Estimates, from a fitted model

Columns: ML-estimated enthalpy of formation [eV/atom]; ML-estimated bulk modulus [GPa]; ML-estimated average atomic volume [Å³]; ML-estimated melting temperature [K]
I6K2RbY: -1.67, 10.8, 45.6, 865
Mn2Sc5: -0.12, 68, 20.7, 1309
Zn2SbHO5: -1.64, 109, 10.85, 1332
Li2Sn: -0.39, 30.6, 18.40, 979
As2O: -0.66, 22.7, 20.5, 792
Cd3Sm: -0.35, 59, 23.8, 1162
InO2: -1.53, 187, 11.99, 1816
FeAg2SnSe4: -0.31, 48.0, 25.8, 978
CaCu2: -0.13, 64, 18.38, 981
Pd5Sn: -0.36, 167, 15.44, 1499
CaIr: -0.29, 102, 20.7, 1626
CoO3Ru: -1.22, 214, 10.06, 1517
Hf2Ni3: -0.50, 157, 14.75, 1577
P1.4Sb0.6O3: -1.89, 21.1, 15.64, 699
KWO3: -2.25, 200, 12.33, 1907
Ba2MgN2 (I4/mmm, #139): -0.69, 48.9, 22.5, 1227
AgMn2 (I4/mmm, #139): 0.04, 88, 15.81, 1383
BI15Si3: -0.33, 9.1, 41.9, 406
Co3Ni2: -0.04, 188, 10.99, 1655
K3AlO3 (P213): -2.32, 47.8, 17.55, 1231
LiBrO3: -0.74, 30.4, 13.27, 567
Ir3Co: 0.01, 310, 13.49, 2115
Na6Ga2As2S9: -0.99, 28.0, 22.5, 895
STaTl: -0.56, 71, 20.5, 1415